ordered In0.5Ga0.5SiSnS in P3m1 was studied in ML-r²SCAN with spin–orbit coupling, where its valence-band spin splitting Δv equals 2.27 meV.
intermetallic CaMg2Rh9 in P42/mcm was studied in ML-DFT (r2SCAN), where its ρλ product along the best axis equals 8.8 ×10⁻¹⁶ Ω m².
Within ML-r²SCAN+rVV10, a Cr2AlC (0001)/Cu2ZnGeTe4 (001) stack is found to have an interface dipole (ID) of -0.33 eV.
Pb2IrNbO6 (lead iridium niobium oxide) in R-3m was studied in ML-DFT (r2SCAN), where its ∂Eg/∂p equals 6 meV/GPa.
Within ML-r²SCAN+rVV10, a Ni3C (10-14)/Nb (100) stack is found to have a minimum distance across the interface d_min of 2.30 Å.
Within ML-DFT (LDA), Tl2Zn3Co2Ag3 in Cmmm is found to have an energy change from FM to the most stable non-FM ordering of -7 meV per magnetic atom.
Within ML-r²SCAN shifted to the HSE06 gap, PbLuReO6 (lead lutetium rhenium oxide) in P312 is found to have a refractive index in the long-wavelength limit of 2.42.
intermetallic CuAgTi in I4mm was studied in ML-DFT (r2SCAN), where its optical absorption per unit volume of a small spherical particle in water between 400 and 700 nm equals 16.9 μm²/μm³.
KAgPuTe3 (potassium silver plutonium telluride) in Cmcm was studied in ML-r²SCAN+rVV10 shifted to the HSE06 gap, where its Δn(λ → ∞) equals 0.77.
Ru12PdCu2 in C2/m was studied in ML-DFT (r2SCAN), where its magnitude of the spin polarisation P at the Fermi energy equals 2.4 %.
Within ML-DFT (r2SCAN), BaZn2(BO3)2 in P212121 is found to have a maximum shear piezoelectric charge constant of 9.1 pC/N.
Within ML-DFT (r2SCAN), intermetallic YNi4In6 in I-42m is found to have an average acoustic velocity of 2.92 km/s.
intermetallic FeCu5Al6 in Immm was studied in ML-DFT (r2SCAN), where its vF,rms equals 7.30 ×10⁵ m/s.
CaMnMo2O8 in I-4m2 was studied in ML-r²SCAN+U, where its magnon band width equals 0.54 meV.
Sr3TlSb6Ru6Pt3 in Pmmm was studied in ML-DFT (r2SCAN), where its formation energy per atom including spin-orbit coupling equals -0.46 eV atom⁻¹.
YBiCu2O2S2 in P4mm was studied in ML-DFT (r2SCAN), where its transverse sound velocity equals 2.47 km/s.